Q: What does ML-r2SCAN+rVV10 give for MgCaTe$_{2}$ (space group #122) (remark: without LO-TO splitting)?
A: The highest-frequency Γ mode without LO–TO splitting is 263 cm^-1.

Task: estimate the ML-r2SCAN+rVV10 result for B$_{8}$C$_{7}$N$_{19}$H$_{66}$ glass (at.%, ρ = 2.335 g/cm³) (remark: a learned potential made the glass).
Answer: formation energy per atom (E$_{form}$) -0.25 eV per atom

Task: estimate the ML-r2SCAN+rVV10 result for CsZnGe3BiSe4O3 (space group No. 2).
Answer: CBM effective mass 0.66 m0

Q: What does ML-r2SCAN meta-GGA give for Ru with Ti in solid solution (700 K)?
A: The intergranular segregation free energy is -0.28 eV.